Read every value below as a machine-learned estimate of what the stated method would give, not as a calculation or measurement. Some random noise has been added.

Surrogate r2SCAN+rVV10 puts the relaxed adhesion energy (work per area to split the interface, minimized over which surface keeps the impurity) for the In (101)-on-rock salt-structured SrO (001) interface carrying F at a dose of 3.4e14 cm^-2 (remark: this method failed a lab check: a work of adhesion's change between two substrates) at 1.0 J/m2.
At the surrogate HSE06 level, the pair binding energy for neutral defects (energy released on pairing) for the Ag–Sc complex (Ag_i–Sc_i) in zinc-blende GeSi (ordered arrangement of the alloy atoms) is 1.0 eV.
We report the surrogate HSE06 complex binding energy for neutral defects (isolated defects minus complex) for a substitutional selenium impurity at the sulfur site complexed with iron at an interstitial site in 2H-WS$_2$ as 0.6 eV.
With surrogate HSE06, the complex binding energy for neutral pair from neutral constituents (positive means attraction) for a substitutional Cu atom adjacent to N in an interstitial position in Si is 1.2 eV.
The surrogate r2SCAN prediction for the segregation energy (final minus initial energy as the dopant leaves the semiconductor interior for the best interface site) of Zn occupying one Si site at the plane of contact between Re (hcp) and Si (111) (remark: an idealized interface) is -1.90 eV.
Note that the surrogate r2SCAN+rVV10 interfacial work of separation (both surfaces relaxed, impurity retained by the one that binds it more strongly) for the interface between Ru (0001) and HfO2 (-111) (baddeleyite type) containing N at an areal density of 11.5 nm^-2 (remark: this method failed a lab check: a work of adhesion's change between two substrates) is about 1.97 J/m2.
Result for an overlayer of Cu (111) on molybdenum disilicide-structured WSi2 (001) with 10.9 atoms of B per square nanometre at the buried interface (remark: this method has passed no lab check, and failed one on pairs that react), surrogate r2SCAN+rVV10 level, film-substrate work of separation (including relaxation, with the impurity remaining on the surface where it is more stable): 2.96 J/m2.
The predicted E_bind for neutral defects (positive = bound) for the sodium interstitial paired with a substitutional tellurium impurity at the arsenic site in zinc blende boron arsenide, using surrogate HSE06, is 1.1 eV.
The surrogate HSE06 result for the total neutral-cluster binding energy of a dopant-vacancy complex of composition Zn2In2V in diamond cubic elemental silicon is 6.7 eV.
For Cr in an interstitial position next to Au in an interstitial position in α-quartz GeO₂, the surrogate HSE06 binding energy of the complex (neutral defects, > 0 is attractive) is about 2.1 eV.
